# ML estimates

Ag2F2O6Se2Zr (space group Cmce, orthorhombic), Ta-for-Zr substitution (Ta_Zr); ML-HSE06 hybrid DFT (remark: further charges may be stable); (0/-) defect level above the top of the valence band 2.81 eV
O8SSi3 (space group P3221, trigonal), O self-interstitial (O_i); ML-r2SCAN with HSE06 band edges (remark: further charges may be stable); (0/-) defect level above the top of the valence band 3.03 eV
N2Te3 (space group C2/m, monoclinic), Al-for-N substitution (Al_N); ML-DD-RSH-CAM (remark: further charges may be stable); (0/-) defect level above the top of the valence band 0.64 eV
AsBeCaNa3P7 (space group P1, triclinic), P-site vacancy (V_P); ML-HSE06 hybrid DFT (remark: further charges may be stable); (0/-) defect level above the top of the valence band 1.13 eV
O9Ta3Y (space group Pnnm, orthorhombic), Mg-for-Y substitution (Mg_Y); ML-DD-RSH-CAM (remark: further charges may be stable); (0/-) defect level above the top of the valence band 1.55 eV
O6SrTeV (space group P312, trigonal), O self-interstitial (O_i); ML-r2SCAN with HSE06 band edges (remark: further charges may be stable); (0/-) defect level above the top of the valence band 1.93 eV
B2F2Mg2O6Sn (space group I41/amd, tetragonal), Hg-for-Mg substitution (Hg_Mg); ML-r2SCAN with HSE06 band edges (remark: further charges may be stable); (0/-) defect level above the top of the valence band 5.07 eV
Ge7O9 (space group Pm, monoclinic), In-for-Ge substitution (In_Ge); ML-r2SCAN with HSE06 band edges (remark: further charges may be stable); (0/-) defect level above the top of the valence band 0.88 eV